Estimated by a model fitted to DFT

formula; symmetry; system; functional; remark; result
diamond-cubic Ge; Fd-3m; Mg on Ge's site next to a vacancy of Ge; estimated hybrid DFT (HSE06); -; binding energy of the complex (isolated defects minus complex) for (Mg_Ge-v_Ge)′′ formed from Mg_Ge′′ + v_Ge× 1.42 eV
zinc-blende SiC; -; O_Si-N_Si complex; ML-hybrid DFT (HSE06); shallow levels aren't counted; (+3/+2) CTL above the VBM 0.23 eV
alpha-quartz SiO2; P3221; interstitial C next to interstitial N; ML-hybrid DFT (HSE06); shallow levels aren't counted; (0/-1) CTL below the CBM 2.54 eV
zinc-blende Si0.5Ge0.5; -; Fe_i-P_Si complex, ordered alloy phase; ML-predicted hybrid DFT (HSE06); -; binding energy of the complex (isolated defects minus complex) for Fermi energy at the valence band edge -0.32 eV
diamond cubic Si; Fd-3m; Bi on Si's site next to interstitial Na; ML-estimated hybrid DFT (HSE06); shallow levels aren't counted; (+2/+1) CTL below the CBM 0.36 eV
ZnGaInO4; P2/m; Cr_i-Ca_In complex, ordered alloy phase; ML-hybrid DFT (HSE06); -; binding energy of the complex (isolated defects minus complex) for (Ca_In-Cr_i)× formed from Ca_In′ + Cr_i• 0.7 eV
ZrO2; P42/nmc; Pt migration by the interstitial mechanism, tetragonal, charge +2; estimated DFT (r2SCAN); -; migration barrier 2.26 eV
wurtzite ZnO; P63mc; F_i-Mn_Zn complex; ML-predicted hybrid DFT (HSE06); shallow levels aren't counted; (+2/+1) CTL above the VBM 0.08 eV